cadmium phosphide (CdP₂) (P4₃2₁2, No. 96), Te incorporated on the P sublattice, optimal growth conditions for forming the defect
functional: ML-r²SCAN with HSE06 band edges
remark: further charges may be stable
defect formation enthalpy with the Fermi energy at midgap: 1.3 eV

Rb₆BaAg₂SnTe₁₉ (P1, No. 1), Sn vacancy, optimal growth conditions for forming the defect
functional: ML-r²SCAN+rVV10 with HSE06 band edges
remark: further charges may be stable
defect formation enthalpy with the Fermi energy at midgap: 0.9 eV

mercury cadmium telluride (HgCd₇Te₈) (F-43m, No. 216), La incorporated on the Hg sublattice, optimal growth conditions for forming the defect
functional: ML-r²SCAN+rVV10 with HSE06 band edges
remark: further charges may be stable
defect formation enthalpy with the Fermi energy at midgap: 1.5 eV

YCa3Bi3 (R-3), Ca on Y's site, in the growth that favours it most
functional: ML-r²SCAN+rVV10 with HSE06 band edges
remark: further charges may be stable
defect formation enthalpy with the Fermi energy at midgap: 0.0 eV

Be₅O₃S₂ (I-4m2, No. 119), S-on-O antisite, optimal growth conditions for forming the defect
functional: ML-r²SCAN with HSE06 band edges
remark: further charges may be stable
defect formation enthalpy with the Fermi energy at midgap: 2.1 eV

ZnCdSi₂As₄ (I-4, No. 82), Pd incorporated on the Cd sublattice
functional: an ML model of the study of a defect (r²SCAN, against HSE06's band edges)
remark: further charges may be stable
defect formation energy at mid-gap under the most favorable growth conditions: 1.1 eV

lanthanum bismuth oxide (LaBi₅O₉) (Cm, No. 8), Bi interstitial, optimal growth conditions for forming the defect
functional: ML-r²SCAN with HSE06 band edges
remark: further charges may be stable
defect formation enthalpy with the Fermi energy at midgap: 1.1 eV

hafnium tantalum nitride (HfTaN₃) (Pnma, No. 62), In incorporated on the N sublattice
functional: an ML model of the study of a defect (r²SCAN, against HSE06's band edges)
remark: further charges may be stable
defect formation energy at mid-gap under the most favorable growth conditions: 4.6 eV